Task: estimate the ML-r²SCAN+rVV10 result for a CuZn(110) coating on B-terminated ZrB₂(0001) (aluminium diboride type) (remark: this method failed a lab check).
Answer: work of separation 3.8 J/m²

Q: What does ML-r2SCAN give for Cu6SiSb17Au12 (P1)?
A: The bulk modulus is 79 GPa.

Q: What does ML-r²SCAN+rVV10 with HSE06 band edges give for Ta₂O₅(100) contacted by V₂AlC(0001) (remark: this method failed a lab check)?
A: The electron barrier is 0.6 eV.

Q: What does ML-r2SCAN give for Al₃Cr₂In₃Ni₂₄ intermetallic (No. 123)?
A: The predicted band gap is 0.0 eV.

Q: What does ML-HSE06+SOC give for ZnTe/ZnSe0.125Te0.875 on In0.1875Ga0.8125Sb(001) (remark: this method failed a lab check)?
A: The electron barrier from the first layer into the second is -0.2 eV.

Q: What does ML-r²SCAN+rVV10 give for Cs₂Te₃ (cesium telluride) (No. 71)?
A: The hole mass is 0.7 m_e.

Q: What does ML-r²SCAN+rVV10 with HSE06 band edges give for NaBr(100) contacted by NbO(110) (remark: this method failed a lab check)?
A: The electron barrier is 0.9 eV.

Q: What does ML-r²SCAN+rVV10 with HSE06 band edges give for MoS₂ monolayer supported on NbN(100) (remark: this method failed a lab check)?
A: The electron barrier is 0.3 eV.

Task: estimate the ML-r²SCAN with hybrid band edges result for a-Hf₀.₇Ge₀.₃O₁.₄₅N₀.₃₆ in contact with WSe₂ monolayer (remark: a learned potential made the glass; this method failed a lab check).
Answer: electron barrier 1.0 eV

Q: What does ML-r²SCAN+rVV10 with HSE06 band edges give for the HfSe₂(0001)/Bi₂Te₃(0001) interface?
A: The valence offset (film less substrate) is -0.4 eV.

Task: estimate the ML-r2SCAN result for Ag₈AlSn₂ intermetallic (No. 2).
Answer: plasma frequency 5.9 eV

Task: estimate the ML-r²SCAN+rVV10 result for glassy MgSiBON (22.6 at.% Mg, 18.1 at.% Si, 3.5 at.% B, 39 at.% O and 16.7 at.% N) (remark: a learned potential made the glass).
Answer: formation energy -2.4 eV/atom

Task: estimate the ML-r2SCAN result for CaNi₄Ag₂ intermetallic (No. 139).
Answer: bulk modulus 114 GPa

Q: What does an ML model of a dielectric-dependent hybrid+SOC give for the LaScO₃/SrZrₓHf₁₋ₓO₃ (x = 0.5) heterojunction, strained to PbZrO₃ (001) (remark: this method failed a lab check)?
A: The electron barrier from the first layer into the second is -0.5 eV.

Q: What does ML-PBEsol give for a (101) slab of Y₁₀Nb₂CuSb₁₁ (yttrium niobium copper antimonide) (No. 44)?
A: The surface energy is 1.0 J/m2.

Task: estimate the ML-r2SCAN result for a (110) slab of Zn₅MoCrC₅ (zinc molybdenum chromium carbide) (No. 129).
Answer: work function 4.3 eV